Estimates, from a fitted model

For each compound: ML-estimated formation energy [eV/atom]; ML-estimated volume per atom [Å³ per atom]
PaF₄ = -4.04 14.2
Cs₄ThO₅ = -2.21 24
SrPuS3 = -2.11 25
EuPa₂Cl₁₃ = -2.12 29
La₂PaI₉ = -1.57 40
ErTh₅ = -0.05 33
Rb₂NaPuF₆ = -3.48 17.9
Ce₂In₆Ta₁₁U = -0.19 21